Neural-network predictions for real and hypothetical materials

At the ML-r2SCAN level, K$_2$BiScS$_4$ in P2/m, monoclinic shows an estimated E$_{gap}$ of 2.17 eV.